Estimates for ideal, clean interfaces

{"formula": "film of LaPb3(110) on LaPt2(110)", "xc": "ML-estimated r2SCAN+rVV10", "work of separation [J m-2]": 1.94}
{"formula": "film of TiGe2(001) on SrPd2(111)", "xc": "ML-estimated r2SCAN+rVV10", "work of separation [J m-2]": 2.11}
{"formula": "film of Mo3Te4(10-11) on ZrGe(010)", "xc": "ML-estimated r2SCAN+rVV10", "work of separation [J m-2]": 1.35}
{"formula": "Pm-3m ErMg(111) on R-3 ZnTiO3(0001)", "xc": "ML-estimated r2SCAN+rVV10", "remark": "this method failed a lab check: work of separation", "work of separation [J m-2]": 3.24}